Output of a DFT surrogate for possibly hypothetical materials

| Compound | Symmetry | Case | Theory | Remark | (0/1-) defect level above the top of the valence band [eV] |
|---|---|---|---|---|---|
| rhombohedral Lu2Ta2Zn2Mo2O13 | R3m | O_{Ta} | ML-r²SCAN with HSE06 band edges | further charges may be stable | 1.19 |
| Ca2NBr | R-3m | Si on N's site | ML-HSE | further charges may be stable | 2.21 |
| cubic ordered Cd0.875Zn0.125Te | F-43m | N_{Te} | ML-HSE | further charges may be stable | 0.07 |
| NiGaF5 | C2221 | Ni on Ga's site | ML-r²SCAN with HSE06 band edges | further charges may be stable | 2.76 |
| In2S5 | P21/c | Mg on In's site | ML-r²SCAN with HSE06 band edges | further charges may be stable | 0.51 |
| Ga2TeF4 | P21/c | Te vacancy | ML-HSE | further charges may be stable | 1.83 |
| tetragonal Rb6Si6Te3P2S14 | I4mm | S_{i} | ML-r²SCAN+rVV10 with HSE06 band edges | further charges may be stable | 1.96 |
| monoclinic Bi2(SeO3)2(SeO4) | C2/c | Cl_{O} | ML-HSE | further charges may be stable | 3.24 |